| formula | method | remark | work of separation [J/m²] |
|---|---|---|---|
| tetragonal MnGa (110) deposited on orthorhombic CdP2 (100) | ML-r2SCAN+rVV10 | this method failed a lab check | 1.26 |
| P21/m ZrSe3(001) on Fm-3m Cu(111) | ML-r2SCAN+rVV10 | this method failed a lab check | 1.26 |
| Imma MgB7(010) on Pnma NiGe(001) | ML-r2SCAN+rVV10 | this method failed a lab check | 2.68 |
| Im-3m Nb(110) on Pnma LaAsTe(001) | ML-r2SCAN+rVV10 | this method failed a lab check | 2.18 |
| Cmcm LaRh(010) on P42/nmc ZrO2(100) | ML-r2SCAN+rVV10 | this method failed a lab check | 1.60 |
| face-centered cubic Au (110) deposited on monoclinic TiO (20-1) | ML-r2SCAN+rVV10 | this method failed a lab check | 2.78 |
| tetragonal LuPO4 (100) deposited on cubic LuMg (100) | ML-r2SCAN+rVV10 | this method failed a lab check | 1.60 |
| hexagonal LaCu2 (10-10) deposited on cubic CaF2 (111) | ML-r2SCAN+rVV10 | this method failed a lab check | 0.54 |
| P63/mmc Ru(10-10) on P21 AsS2(100) | ML-r2SCAN+rVV10 | this method failed a lab check | 3.25 |
| R-3m KYS2(0001) on R-3m TlYS2(0001) | ML-r2SCAN+rVV10 | this method failed a lab check | 0.92 |
| β-Ta2N (0001) deposited on rhombohedral Pt3Te4 (0001) | ML-r2SCAN+rVV10 | this method failed a lab check | 2.55 |
| I4/mmm Y2BiO2(101) on Fm-3m ScN(100) | ML-r2SCAN+rVV10 | this method failed a lab check | 0.99 |